## hexagonal TaSi<sub>2</sub>(0001)/monoclinic AlGa<sub>3</sub>N<sub>4</sub>(010) [wurtzite (11-20)]
ML-r2SCAN+rVV10 results
remark: this method failed a lab check
work of separation: 2.42 J/m²

## Sn(100) on YTaO4(−111) (M′-fergusonite structure)
ML-r2SCAN+rVV10 with HSE06 band edges results
electron barrier: 1.60 eV

## La<sub>4</sub>RuRh<sub>3</sub> (Pmm2)
ML-r2SCAN meta-GGA results
shear modulus: 18.3 GPa

## Zn<sub>4</sub>Hf<sub>5</sub>N<sub>4</sub> (P-3m1)
ML-r2SCAN meta-GGA results
bulk modulus: 154 GPa

## Ni<sub>2</sub>PdSe<sub>3</sub> (C2/m)
ML-r2SCAN meta-GGA results
energy of formation: -0.30 eV per atom

## stannite Ag<sub>2</sub>CdSnS<sub>4</sub>, Y substituting for Sn (Y<sub>Sn</sub>)
ML-DD-RSH-CAM results
remark: further charges may be stable
transition level above valence band (0/-1): 0.45 eV

## Na4Li2PtAs4 (P4/mnc), (101) surface
ML-r2SCAN meta-GGA results
work function: 2.88 eV

## Ba<sub>2</sub>Cd<sub>2</sub>AlF<sub>11</sub> (P3<sub>2</sub>)
ML-r2SCAN+U results
mean electron mass: 0.61 electron masses

## interface of Ge with Al<sub>0.0625</sub>Ga<sub>0.9375</sub>As, (001) orientation, at the in-plane lattice constant of InAs
ML-HSE06+SOC results
remark: this method failed a lab check
hole barrier from the first layer into the second: 0.47 eV

## Co<sub>28</sub>Fe<sub>34</sub>Hf<sub>21</sub>Nb<sub>17</sub> metallic glass
ML-r2SCAN meta-GGA results
remark: a learned potential made the glass; the modulus is about 15% above a fully relaxed glass's
Young's modulus: 125 GPa

## (10-1) LiMg<sub>2</sub>Al<sub>2</sub>PTe<sub>4</sub> surface (C2), from the bulk band edges
ML-HSE06 hybrid DFT results
ionization potential: 6.20 eV

## Na<sub>2</sub>Pt<sub>3</sub>SnS<sub>6</sub> (P-3m1)
ML-r2SCAN meta-GGA results
energy of formation: -0.77 eV per atom